Surrogate-model predictions for real and hypothetical materials:

compound & space group & method & remark & predicted band gap [eV] \\
\hline
KCu$_{2}$VS$_{4}$ & Ama2, orthorhombic & ML-DD-RSH-CAM with spin-orbit coupling & - & 2.9 \\
RbI$_{4}$ & P2$_{1}$/c, monoclinic & ML-HSE06 & - & 2.3 \\
SnNF & P4/nmm, tetragonal & ML-DD-RSH-CAM with spin-orbit coupling & - & 3.0 \\
Sn$_{2}$TeO & R3m, rhombohedral & ML-HSE06 & - & 0.4 \\
Co$_{3}$Cu$_{16}$NiPd$_{3}$Pt & P$\bar{4}$2$_{1}$m, tetragonal & ML-HSE06 & - & 0.0 \\
Ba$_{2}$GeS$_{4}$ & Ama2, orthorhombic & ML-HSE06 & - & 3.7 \\
K2NbCl6 & Fm-3m & ML-HSE06 & - & 1.4 \\
Rb24(AsO4)7(SbO4) & R3 & ML-HSE06 & - & 4.1 \\
RbKLiTlF$_{6}$ & P2$_{1}$, monoclinic & ML-HSE06 & - & 5.5 \\
PdSeS & P2$_{1}$2$_{1}$2$_{1}$, orthorhombic & ML-HSE06 & - & 1.0 \\
Na2Sn3O7 & Pnma & ML-HSE06 & - & 3.5 \\
Li$_{2}$WCl$_{6}$ & R$\bar{3}$, rhombohedral & ML-HSE06 & - & 1.3 \\
GaSb$_{15}$Cl$_{48}$ & Cm, monoclinic & ML-HSE06+D3 & - & 4.0 \\
La$_{3}$AgSiO$_{7}$ & P$\bar{1}$, triclinic & ML-GW (G₀W₀@HSE06) & - & 5.0 \\
ZnVSbO6 & P-31c & ML-HSE06 & - & 2.9 \\
CsLa4InTe4 & P2/m & ML-HSE06 & - & 0.0 \\
CuAu$_{3}$S$_{2}$ & R$\bar{3}$m, rhombohedral & ML-HSE06 & - & 2.3 \\
Na2PbCdBr8 & P2/m & ML-HSE06 & - & 1.2 \\
Ba$_{2}$AgAu$_{3}$As$_{4}$ & P$\bar{4}$m2, tetragonal & ML-HSE06 & - & 0.0 \\
Mg8Hg3CoS12 & P1 & ML-HSEsol & - & 2.9 \\
LaBiSbAu2 & P3m1 & ML-HSE06 & - & 0.0 \\
BiLaF$_{6}$ & P4$_{1}$2$_{1}$2, tetragonal & ML-HSE06 & - & 6.8 \\
Er$_{6}$Cr$_{2}$Te$_{3}$C$_{5}$ & P6$_{3}$/mmc, hexagonal & ML-HSE06 & 4f levels left out & 0.0 \\
La$_{2}$Pt$_{3}$MgAs$_{4}$ & P$\bar{4}$m2, tetragonal & ML-HSE06 & - & 0.0 \\